Rough figures, taken from calculations and perturbed at random.

Density functional theory with approximate HSE06 puts the Eb (neutral defects, positive if bound) for the Ge_{In}–Ti_{In} center in cubic In2O3 at about -1.09 eV.
Approximate HSE06 predicts the Eb (neutral defects, positive if bound) for the C_{N}–V_{Al} center in wurtzite AlN (P63mc, No. 186) (remark: C_N–v_Al(0) can rearrange into a lower defect; C_N–v_Al can rearrange into a lower defect; v_Al can rearrange into a lower defect) to be about 2.21 eV.
In the approximate HSE06 description of O on C's site next to Sc on Si's site in 4H-SiC (P63mc), the Eb (neutral defects, positive if bound) is about 4.46 eV.
The table lists the approximate HSE06 Eb (neutral defects, positive if bound) for Mg on Si's site next to interstitial F in alpha-quartz SiO2 (P3221) (remark: Mg_Si–F_i(0) can rearrange into a lower defect; Mg_Si–F_i can rearrange into a lower defect; the host may rearrange around Mg_Si(0); F_i can rearrange into a lower defect) as about 1.9 eV.
Method: approximate HSE06; property: Eb (neutral defects, positive if bound); structure: the Sn_{In}–V_{Zn} center in monoclinic ZnGaInO4 (P2/m, No. 10, atomically ordered alloy) (remark: Sn_In–v_Zn can rearrange into a lower defect; the host may rearrange around v_Zn(0)); value: 2.45 eV.
Evaluating the Eb (neutral defects, positive if bound) for the Ga_{Cd}–V_{Cd} center in zincblende CdTe with approximate HSE06 gives about 1.1 eV.
Result for the C_{O}–Sn_{Ga} center in monoclinic Ga2O3, approximate HSE06 level, Eb (neutral defects, positive if bound): about 1.2 eV.
Property: Eb (neutral defects, positive if bound); system: the F_{O}–F_{i} center in bixbyite In2O3 (Ia-3, No. 206) (remark: F_i can rearrange into a lower defect); approximate HSE06 value: 2.29 eV.
Approximate HSE06 | the Al_{Ge}–N_{O} center in rutile GeO2 | Eb (neutral defects, positive if bound) | about -0.27 eV
For the Mg_{Hf}–N_{O} center in monoclinic HfO2, the approximate HSE06 Eb (neutral defects, positive if bound) is 2.41 eV.
Turning to the Ge_{Si}–C_{i} center in 4H-SiC (P63mc, No. 186), the approximate HSE06 Eb (neutral defects, positive if bound) amounts to -0.14 eV.
We report the approximate HSE06 Eb (neutral defects, positive if bound) for the Ga_{Si}–Ge_{Si} center in 4H-SiC (P63mc, No. 186) as about 0.31 eV.
